Machine-learning estimates, not calculations

{"compound": "tetragonal tantalum tetratelluride (100)/hexagonal AuSn(10-11) interface", "method": "ML-predicted r²SCAN+rVV10", "ideal work of separation (W_sep) [J m⁻²]": 0.76}
{"compound": "rhombohedral Pd20Te7(01-12)/PbFCl-type NdSF(001) interface", "method": "ML-predicted r²SCAN+rVV10", "remark": "this method failed a lab check: work of separation", "ideal work of separation (W_sep) [J m⁻²]": 1.01}
{"compound": "rhenium(0001) coating on lead fluoride (110) (fluorite structure)", "method": "ML-predicted r²SCAN+rVV10", "remark": "this method failed a lab check: a work of adhesion's change between two substrates", "separation work [J m⁻²]": 0.92}
{"compound": "cubic iron(110)/tetragonal CoPt(101) interface", "method": "ML-predicted r²SCAN+rVV10", "ideal work of separation (W_sep) [J m⁻²]": 4.68}
{"compound": "cubic TmAu(110)/indium monoselenide (0001) (P-6m2) interface", "method": "ML-predicted r²SCAN+rVV10", "remark": "this method failed a lab check: work of separation", "ideal work of separation (W_sep) [J m⁻²]": 1.13}
{"compound": "bct indium(101)/rhombohedral Sb2Te2Se(0001) interface", "method": "ML-predicted r²SCAN+rVV10", "remark": "this method failed a lab check: work of separation", "ideal work of separation (W_sep) [J m⁻²]": 0.43}
{"compound": "cubic TaIr3(100)/tetragonal Sr3Ti2O7(001) interface", "method": "ML-predicted r²SCAN+rVV10", "remark": "this method failed a lab check: work of separation", "ideal work of separation (W_sep) [J m⁻²]": 2.76}
{"compound": "hexagonal titanium(10-10)/monoclinic Pt3Si(11-1) interface", "method": "ML-predicted r²SCAN+rVV10", "ideal work of separation (W_sep) [J m⁻²]": 5.48}
{"compound": "Pm-3m MgAu(110) on I-42m Cu2CdGeSe4(001)", "method": "ML-predicted r²SCAN+rVV10", "remark": "this method failed a lab check: work of separation", "ideal work of separation (W_sep) [J m⁻²]": 0.88}
{"compound": "I-42m Cu2WS4(001) on F-43m AlSb(100)", "method": "ML-predicted r²SCAN+rVV10", "ideal work of separation (W_sep) [J m⁻²]": 0.35}
{"compound": "rhombohedral bismuth(0001)/orthorhombic trinickel boride (010) interface", "method": "ML-predicted r²SCAN+rVV10", "ideal work of separation (W_sep) [J m⁻²]": 2.11}
{"compound": "I41/amd Sn(110) on Pm-3m YZn(110)", "method": "ML-predicted r²SCAN+rVV10", "ideal work of separation (W_sep) [J m⁻²]": 2.07}
{"compound": "P63/mmc Ru(10-11) on P63mc AlN(10-10)", "method": "ML-predicted r²SCAN+rVV10", "remark": "this method failed a lab check: work of separation", "ideal work of separation (W_sep) [J m⁻²]": 2.83}
{"compound": "calcium(001) coating on zirconia(111) (baddeleyite structure)", "method": "ML-predicted r²SCAN+rVV10", "remark": "this method failed a lab check: a work of adhesion's change between two substrates", "separation work [J m⁻²]": 1.13}
{"compound": "face-centered cubic silver(110)/tetragonal dysprosium oxytelluride (101) interface", "method": "ML-predicted r²SCAN+rVV10", "remark": "this method failed a lab check: work of separation", "ideal work of separation (W_sep) [J m⁻²]": 0.86}
{"compound": "hexagonal carbon(0001)/tetragonal CoPt(001) interface", "method": "ML-predicted r²SCAN+rVV10", "ideal work of separation (W_sep) [J m⁻²]": 0.77}
{"compound": "face-centered cubic silver(111)/hexagonal Pt2Ge(11-21) interface", "method": "ML-predicted r²SCAN+rVV10", "ideal work of separation (W_sep) [J m⁻²]": 2.39}
{"compound": "hexagonal PtSn(10-11)/orthorhombic BaPd(010) interface", "method": "ML-predicted r²SCAN+rVV10", "ideal work of separation (W_sep) [J m⁻²]": 1.77}
{"compound": "bct indium(110)/cubic LaPb3(100) interface", "method": "ML-predicted r²SCAN+rVV10", "ideal work of separation (W_sep) [J m⁻²]": 1.19}
{"compound": "tetragonal hafnium dihydride (101)/B2 TmTl(110) interface", "method": "ML-predicted r²SCAN+rVV10", "ideal work of separation (W_sep) [J m⁻²]": 1.94}
{"compound": "tetragonal Zr9S2(001)/orthorhombic nickel monosilicide (001) interface", "method": "ML-predicted r²SCAN+rVV10", "ideal work of separation (W_sep) [J m⁻²]": 4.52}
{"compound": "orthorhombic Bi2GeO5(100)/cubic silver chloride (100) interface", "method": "ML-predicted r²SCAN+rVV10", "ideal work of separation (W_sep) [J m⁻²]": 0.74}
{"compound": "cubic TiIr3(110)/cubic ErAuSn(110) interface", "method": "ML-predicted r²SCAN+rVV10", "remark": "this method failed a lab check: work of separation", "ideal work of separation (W_sep) [J m⁻²]": 3.79}
{"compound": "hexagonal CaAgP(10-10)/cubic lead sulfide (100) interface", "method": "ML-predicted r²SCAN+rVV10", "ideal work of separation (W_sep) [J m⁻²]": 1.15}
{"compound": "tetragonal Nb21S8(100)/hexagonal molybdenum diselenide (0001) interface", "method": "ML-predicted r²SCAN+rVV10", "remark": "this method failed a lab check: work of separation", "ideal work of separation (W_sep) [J m⁻²]": 1}
{"compound": "cubic pyrochlore calcium pyroniobate (110)/cubic lithium chloride (100) interface", "method": "ML-predicted r²SCAN+rVV10", "ideal work of separation (W_sep) [J m⁻²]": 0.54}
{"compound": "CuAu-I-type platinum manganese (110)/orthorhombic platinum silicide (101) interface", "method": "ML-predicted r²SCAN+rVV10", "ideal work of separation (W_sep) [J m⁻²]": 3.4}
{"compound": "cobalt aluminide (110) coating on Ti-terminated Ti2AlN(0001) (211 MAX structure)", "method": "ML-predicted r²SCAN+rVV10", "remark": "this method has passed no lab check, and failed one on pairs that react", "separation work [J m⁻²]": 5.04}
{"compound": "cubic MgPd(110)/tetragonal HgCdTe2(100) [zincblende (110)] interface", "method": "ML-predicted r²SCAN+rVV10", "remark": "this method failed a lab check: work of separation", "ideal work of separation (W_sep) [J m⁻²]": 1.39}
{"compound": "Pm-3m TlBr(100) on Pnma SrHfO3(010)", "method": "ML-predicted r²SCAN+rVV10", "ideal work of separation (W_sep) [J m⁻²]": 0.79}
{"compound": "cubic ScPt(110)/cubic calcium fluoride (111) interface", "method": "ML-predicted r²SCAN+rVV10", "remark": "this method failed a lab check: work of separation", "ideal work of separation (W_sep) [J m⁻²]": 0.88}
{"compound": "orthorhombic trinickel boride (011)/Co2Si-type dinickel germanide (001) interface", "method": "ML-predicted r²SCAN+rVV10", "ideal work of separation (W_sep) [J m⁻²]": 5.02}